At the ML-r2SCAN+rVV10 with HSE06 band edges level, a half-Heusler niobium iron antimonide (110)/half-Heusler DyNiSb (110) junction (remark: 4f levels left out) shows a valence band offset of NbFeSb with respect to DyNiSb of -0.39 eV.
According to an ML model of a dielectric-dependent hybrid+SOC, the junction between KTa0.5Nb0.5O3 and sodium tantalate, (001) orientation, at the in-plane lattice constant of NaTaO3 (remark: this method failed a lab check) has a valence band offset of KTa0.5Nb0.5O3 with respect to NaTaO3 of 0.27 eV.
According to ML-HSE, a (010) slab of Al2Ge2O7 in C2/m (from the bulk band edges) has an E_vac − E_VBM of 8.91 eV.
According to ML-r²SCAN, SnNi9Hg2 in P4/mbm has a G of 59 GPa.